None of the values below was calculated or measured; each is a machine-learned estimate of what the named method would yield. Some random noise has been added.

The relaxed film-substrate work of separation that ML-predicted r2SCAN assigns to Sb(0001) deposited over an amount of P equivalent to 3/4 ML on SrF2(111) (remark: not checked against measurements) is about 0.01 J m-2.
According to ML-predicted HSE06, the complex binding energy (positive = bound) for neutral defects for the silver–nickel complex (Ag_i–Ni_i) in bixbyite In2O3 equals -0.02 eV.
For the pairing energy (energy released on pairing) for neutral pair from neutral constituents of an interstitial niobium atom neighboring beryllium at the strontium position in antiferrodistortive STO, ML-predicted HSE06 yields about 3.9 eV.
Note on an overlayer of Cu(111) on WO3(010) with 0.60 ML of Cl at the buried interface (remark: not checked against measurements): relaxed film-substrate work of separation with ML-predicted r2SCAN is 0.0 J m-2.
The entry for GaN(10-10) covered first with O at 1/4 monolayer coverage and then with CuZn(110) (remark: this method failed its lab check) records the ML-predicted r2SCAN+rVV10 work of adhesion (energy per area to part the interface into relaxed surfaces, leaving the impurity where the energy is lower) as 1.6 J m-2.
